Surrogate-model predictions for possibly hypothetical materials:

amorphous Al59Zr26Hf10Y5 oxynitride with 30% N; ML-r²SCAN+rVV10 (remark: a learned potential made the glass); formation energy per atom: -2.8 eV/atom
Zn₃Ag/amorphous ZrO₂ interface; ML-DFT (r2SCAN) (remark: a learned potential made the glass; this method failed a lab check); metal gate effective work function: 3.9 eV
ZnMgTe₂ in P-4m2, #115; ML-HSEsol; formation energy from the elements: -0.8 eV/atom
MgCd2ZnSe4 in I-4, Al on Zn's site; ML-hybrid DFT (HSE06) (remark: further charges may be stable); (1+/0) thermodynamic transition level above the valence band edge: 2.2 eV